Learned estimates of DFT results for possibly hypothetical materials.

When tetragonal Hf₅Ti₃InTe₆N [P4/mmm] is calculated with ML-r2SCAN meta-GGA (remark: without LO-TO splitting), the ω_max(Γ) is 524 cm-1.